Compound  Method  Remark  Work of interfacial separation per unit area [J/m²]
TaN-terminated TaN(10−11) (tungsten carbide structure)/Ba(110) interface  ML-r2SCAN+rVV10  this method failed a lab check  1.73
NiAl(110) on LaPO4(001) (monazite structure)  ML-r2SCAN+rVV10  this method failed a lab check  0.72
KBr(110) (rock salt structure)/Al3Sc(111) interface  ML-r2SCAN+rVV10  this method failed a lab check  0.38
AgMg(110) on BaWO4(001) (scheelite structure)  ML-r2SCAN+rVV10  this method failed a lab check  0.61
Ni2B(101) (CuAl2 structure)/Co(0001) interface  ML-r2SCAN+rVV10  this method failed a lab check  4.38
Al-terminated Ti2AlN(0001) (211 MAX structure)/Ir(111) interface  ML-r2SCAN+rVV10  this method failed a lab check  5.01
HfO2(111) (baddeleyite structure)/Tl(0001) interface  ML-r2SCAN+rVV10  this method failed a lab check  0.47
Pt3Sn(111) on Pt2Si(101) (ThH2 structure)  ML-r2SCAN+rVV10  this method failed a lab check  2.70
RuAl(110) on NbN(001) (rock salt structure)  ML-r2SCAN+rVV10  this method failed a lab check  2.94
Bi2O3(−101) (bismite structure)/CuPd(110) interface  ML-r2SCAN+rVV10  this method failed a lab check  1.06
Pd(001) on TaN-ended Ta2N(−12−11) (ε-Fe2N structure)  ML-r2SCAN+rVV10  this method failed a lab check  4.64
Ir(001) on SrVO3(110) (cubic perovskite structure)  ML-r2SCAN+rVV10  this method failed a lab check  1.80